Values estimated by a neural network for real and hypothetical materials (not calculations):

ML-DFT-HSE06 run on Ca3NiTi8F40 (No. 1) finished: estimated band gap Eg = 4.9 eV
ML-DFT-HSE06 run on ordered Hf0.75Ti0.25Th2P2N2 (No. 1) finished: estimated band gap Eg = 0.7 eV